Estimates, from a fitted model

Columns: ML-estimated formation energy [eV/atom]; ML-estimated Debye θ [K]
Cu<sub>2</sub>KTe<sub>2</sub>: -0.49, 177
Au<sub>3</sub>Cd<sub>6</sub>Tb<sub>2</sub>: -0.49, 201
copper stannate: -1.44, 393
CeGa<sub>7</sub> (R-3m): -0.34, 289
rubidium hexafluorophosphate: -3.00, 202
BCl0.01Br2.99: -0.61, 107
La<sub>2</sub>O<sub>2</sub>P<sub>2</sub>: -2.59, 342
CuO<sub>3</sub>: -0.17, 329